Surrogate-model predictions

ML-estimated HSE06 run on monoclinic HfO2, I_O-Ti_Hf pair (remark: shallow levels aren't counted) finished: energy of the +3/+1 transition below the conduction band bottom = 4.51 eV